At the ML-DFT-r2SCAN level, the (10-10) surface of CaS (P63/mmc) shows an E_surf of 0.70 J m⁻².
According to ML-DFT-r2SCAN, Mg2SiGeAs4 (P4/n) (temperature: 300) has a directionally averaged lattice thermal conductivity κ_l at 300 K for a monoisotopic composition (Peierls–Boltzmann equation, r2SCAN) of 8.7 W m⁻¹ K⁻¹.
At the ML-r2SCAN with HSE06 band edges level, a S vacancy (VS) in tetragonal LiGaS2 (lithium gallium sulfide) (I-42d) (remark: further charges may be stable) shows an acceptor ionization energy (0/−) of 3.36 eV.
According to ML-r2SCAN with hybrid band edges, amorphous Si0.5Er0.5O1.27N0.32 on GaN (remark: a learned potential made the glass; this method failed a lab check; 4f levels left out) has a conduction band discontinuity (Si0.5Er0.5O1.27N0.32 minus GaN) of 2.39 eV.
At the ML-DFT-PBEsol level, the (2 2 1) surface plane of cubic TiAuRe2 (Fm-3m) shows a work function Φ of 4.54 eV.
At the ML-r2SCAN+U level, a neutral O vacancy (VO) in trigonal Sr3Li3FeCu6O18 (P3) (O-rich chemical potentials) shows a formation enthalpy of -0.16 eV.
According to ML-DFT-r2SCAN, rhombohedral In3GaAl3 (R-3) has a modulus of rigidity (G) of 10.5 GPa.
At the ML-DFT-r2SCAN level, a dilute Au impurity in hexagonal Hf (hafnium) (P63/mmc) shows an enthalpy of dissolution of the solute from its elemental form of -0.46 eV.
At the ML-r2SCAN with HSE06 band edges level, LaIr5 on AlGaN2(000-1) (remark: this method failed a lab check) shows an n-type SBH of 2.30 eV.
At the ML-DFT-r2SCAN level, the (4 0 -1) surface plane of monoclinic Ba3Te2F2 (C2/m) shows an ionization potential (IP) of 4.14 eV.
At the ML-r2SCAN+rVV10 level, SiO2-P2O5-TiO2 glass (17.6 mol% P2O5 and 8.2 mol% TiO2, balance SiO2) (remark: a learned potential made the glass) shows an E of 61 GPa.
At the ML-r2SCAN+D3 level, As23Te77 glass (remark: a learned potential made the glass) shows an E_form of 0.12 eV atom⁻¹.
According to ML-r2SCAN+rVV10, the (2 0 1) surface plane of monoclinic HgW2Se2S2 (Pm) has an ionization potential (IP) of 5.09 eV.
At the ML model of the study of adsorption in HSE06 (starting from r2SCAN+rVV10's structures) level, the (101) surface of LiAlMo2N4 (Pnnm) shows a ΔE_O* (HSE06) of -1.22 eV.
According to ML-r2SCAN+U, the (110) surface of LiZnNbO4 (P4322) has an ionization potential (IP) of 6.65 eV.
According to ML-DFT-r2SCAN, monoclinic Sr5Pt2Zn5 (C2/m) has a bulk modulus K of 36.2 GPa.
According to ML-DFT-r2SCAN, a Hf5Si3 contact on AlGaN2 (10-10) has an areal energy density of the interface of 0.70 J m⁻².
At the ML-DFT-r2SCAN level, amorphous SiO2/HfO2 with an oxide layer of 50% Bi and 50% Lu (remark: a learned potential made the glass; this method failed a lab check; the HfO2 is largely crystalline) shows a shift in threshold voltage of -0.510 V.
According to an ML model of a dielectric-dependent hybrid + spin-orbit coupling, the junction between NaSbO3 and SrHf0.75Ti0.25O3 grown on Sr0.5Pb0.5HfO3(001) (remark: this method failed a lab check) has a valence-band edge of NaSbO3 above that of SrHf0.75Ti0.25O3 of -0.17 eV.
At the ML model of a learned potential level, Al2O3-SiO2-TiO2 glass (33.8 mol% TiO2 and 25 mol% Al2O3, balance SiO2) shows a density of 2.86 g/cm3.
At the ML-DD-r2SCANH with spin-orbit coupling level, orthorhombic Ba2Y2AlGaS6 (Cmcm) shows an estimated band gap of 1.66 eV.
According to ML-DFT-PBEsol, cubic PtScRu2 (Fm-3m) has an estimated band gap of 0.00 eV.
According to ML-r2SCAN+rVV10, monoclinic CsAmGeSe4 (P21) has an effective mass (holes) of 2.62 m_e.
According to ML-r2SCAN+rVV10, antifluorite potassium sulphide has an effective mass (holes) of 8.1 m_e.
According to ML-DFT-r2SCAN, tetragonal CaY5Ag4 (P4/mmm) has a bulk modulus K of 53 GPa.
At the ML-r2SCAN with HSE06's shift level, Ge36In24Sn18Te22 glass (remark: a learned potential made the glass; this method failed a lab check) shows an estimated Tauc band gap of 0.27 eV.
According to ML-DFT-r2SCAN, DySc4SbAs4 (I4/m) has a modulus of rigidity (G) of 54 GPa.
At the ML-DFT-HSE06 level, monoclinic HgGe2(NaO3)2 (P21/c) shows an estimated band gap of 3.45 eV.
According to ML-DFT-r2SCAN, largely disordered AlBa on amorphous ZrO2 with 7 O/nm² between them (remark: a learned potential made the glass) has an unrelaxed work of separation of 3.00 J m⁻².
At the ML-DFT-r2SCAN level, TbEr2Cr6Ni4Ge10 (P-4m2) shows a room-temperature resistivity of 123 micro-ohm cm.
At the ML-DFT-r2SCAN level, amorphous Al2O3 with an Ir3Nb overlayer (remark: a learned potential made the glass) shows an unrelaxed work of separation of 2.03 J m⁻².
At the ML-DFT-r2SCAN level, Ru2Si on BeTe(001) shows an areal energy density of the interface of 1.36 J m⁻².